Hf2Pd on top of InGaP2 (110)
functional: ML-DFT-r2SCAN
specific interfacial energy: -0.11 J/m^2

Ru2B3 on top of InGaAs2 (001)
functional: ML-DFT-r2SCAN
specific interfacial energy: 1.35 J/m^2

Ir2Si on CdSe(10-10)
functional: ML-DFT-r2SCAN
specific interfacial energy: 1.25 J/m^2

YPt3 on GaAs(110)
functional: ML-DFT-r2SCAN
specific interfacial energy: 0.27 J/m^2